Surrogate-model predictions (not simulated directly).

We ran ML-DFT (r2SCAN) on HfCo2B2 (I4/mmm) and found that its unscreened plasma frequency is 5.44 eV.

When Ti3Ir2Si3 (No. 189) is calculated with ML-DFT (r2SCAN), the unscreened plasma frequency is 3.15 eV.

When SrTiGe (P-6m2) is calculated with ML-r²SCAN, from the Fermi surface, the average plasma frequency is 1.59 eV.

When ScTi2Si2 (No. 139) is calculated with ML-DFT (r2SCAN), the unscreened plasma frequency is 3.09 eV.